A fitted model's guesses for real and hypothetical materials (not first-principles results)

ML-r²SCAN with HSE06's shift run on amorphous Si0.77Al0.12Na0.11O1.78 (remark: a learned potential made the glass; this method failed a lab check) finished: estimated Tauc gap = 6.99 eV